| Compound | Symmetry | Case | Functional | Remark | Result |
|---|---|---|---|---|---|
| Co7Fe70Si7Zr16 glass | - | - | ML-r2SCAN | a learned potential made the glass; the modulus is about 15% above a fully relaxed glass's | Young modulus 130 GPa |
| YHf4S8 | I4/mmm, no. 139 | Hf–S exchange defect, charge: 0 | ML-r2SCAN | - | ΔE for site exchange of a nearby atom pair 6.96 eV |
| lanthanum gadolinium oxide | Pnma, no. 62 | - | ML-r2SCAN | - | optical dielectric constant 4.39 |
| amorphous Ga2La46Se52 | - | - | ML-r2SCAN+rVV10 | a learned potential made the glass | density (d) 5.93 g/cc |
| zirconium | Fm-3m, no. 225 | single tantalum impurity atom | ML-r2SCAN | - | heat of solution ΔH_sol from the pure element 0.66 eV |
| Rb2PrSbSe4 | P2_1/m, no. 11 | T = 300 K | ML-r2SCAN | - | k_L (no isotope scattering) 0.91 W/m·K |
| Hf28V7InPd7Rh | P-1, no. 2 | - | ML-r2SCAN | - | enthalpy of formation -0.28 eV atom⁻¹ |
| HgP2 | Pna2_1, no. 33 | interstitial H atom | ML-r2SCAN+rVV10 with HSE06 band edges | further charges may be stable | donor level (0/+) above E_v 1.26 eV |